Q: What does ML-r²SCAN+rVV10 give for 41.3ZrO2-17.4Nb2O5-29.7HfO2-11.6Ta2O5 glass (mol%) (remark: a learned potential made the glass)?
A: The density is 6.47 g/cm³.